Rough figures, taken from calculations and perturbed at random

wurtzite GaN in P63mc, C on the Ga sublattice and the F interstitial on neighbouring sites
functional: approximate HSE06
remark: C_Ga–F_i can rearrange into a lower defect; F_i can rearrange into a lower defect
E_B (neutral): 3.73 eV